A fitted model's guesses for possibly hypothetical materials:

Task: estimate the ML-r²SCAN+rVV10 result for Pd2CdPb in #225.
Answer: E_form -0.32 eV atom⁻¹

Q: What does ML-r²SCAN+rVV10 give for BaScSb in #139?
A: The E_form is -0.99 eV atom⁻¹.

Q: What does ML-r2SCAN meta-GGA give for Ta9B19N25 in #143?
A: The E_form is -1.13 eV atom⁻¹.

Q: What does ML-r2SCAN meta-GGA give for Ce2NbO2 in P63/mmc?
A: The E_form is -2.33 eV atom⁻¹.

Task: estimate the ML-r2SCAN meta-GGA result for Fr3KTe2O8 in #12.
Answer: E_form -1.49 eV atom⁻¹

Task: estimate the ML-r2SCAN meta-GGA result for MgU2Ni9 in R-3m.
Answer: E_form -0.22 eV atom⁻¹

Q: What does ML-DFT-LDA give for Ti16Nb3InC9N11 in #191?
A: The E_form is -1.48 eV atom⁻¹.

Task: estimate the ML-HSE06 hybrid DFT result for Li2Pu2MgPa4SiO18 in #149.
Answer: E_form -3.30 eV atom⁻¹